Output of a DFT surrogate:

GaAlAsSb (R3m) (300 K) was studied in ML-DFT-r2SCAN, where its isotopically pure lattice thermal conductivity equals 33 W/(m K).